# Surrogate-model predictions for possibly hypothetical materials

monoclinic GdAsO4(11-1) surface (space group P2_1/c) by ML-DFT-r2SCAN -> ionisation energy 7.64 eV
cubic ScAuSn (space group F-43m), Gd-for-Au substitution by ML-r2SCAN with HSE06 band edges (remark: further charges may be stable; 4f levels left out) -> ε(+/0) − Ev 0.07 eV